crystal	space group	method	n(589 nm)
trigonal Ag₃Sc₃ThBa₄S₁₂	P3̄	ML-r²SCAN shifted to the HSE06 gap	2.65
C8H12CdCl2N6O6	P-1	ML-r²SCAN+rVV10 shifted to the HSE06 gap	1.78
tetragonal MnKCl₃	I4/mcm	ML-r²SCAN+U shifted to the HSE06 gap	1.75
Ca3Pt2O7	Cc	ML-r²SCAN+U shifted to the HSE06 gap	2.53
trigonal Pr₂O₂Se	P3̄m1	ML-r²SCAN shifted to the HSE06 gap	2.34
monoclinic GaCsSe₂	C2/c	ML-r²SCAN+rVV10 shifted to the HSE06 gap	2.21
SrSiN2	Pna21	ML-r²SCAN shifted to the HSE06 gap	2.15
CoMnP2O7	P1	ML-r²SCAN+U shifted to the HSE06 gap	1.72